# Predictions of a model fitted to DFT for possibly hypothetical materials

Ba₂CaSe₃ (space group #164), at 300 K by ML-r2SCAN+rVV10 -> lattice thermal conductivity κ_pure of isotopically pure material 4 W m⁻¹ K⁻¹
ScBe₃CdGaAg₂Se₈ (space group #5) by ML-r2SCAN+rVV10 (remark: without LO-TO splitting) -> highest Γ-point phonon frequency 487 cm^-1